Estimates for ideal, clean interfaces

When C2/c LuNbO4(010) on P42/nmc HfO2(100) is calculated with ML-r2SCAN+rVV10, the work of separation is 1.14 J/m².